ML estimates for known or invented materials (not first-principles results):

| Crystal | Space group | Case | Method | Remark | Result |
|---|---|---|---|---|---|
| orthorhombic Cs2InSb2 | Cmcm, orthorhombic | In–Cs antisite pair, charge: 0 | ML-r²SCAN+rVV10 | - | formation energy of a close antisite pair 1.8 eV |
| Ge0.25Si0.05Se0.7 glass | - | - | ML-r²SCAN+D3 | a learned potential made the glass | energy of formation (E_form) -0.2 eV atom⁻¹ |
| triclinic Cs4Mn6(CN)4O9 | P-1, triclinic | (110) facet, from the bulk band edges | ML-r²SCAN+rVV10 | - | ionization potential (IP) 3.2 eV |
| tantalum carbide (100) contact to single-layer gallium(II) sulfide | - | - | ML-r²SCAN+rVV10 with HSE06 band edges | this method failed a lab check | n-SBH 0.3 eV |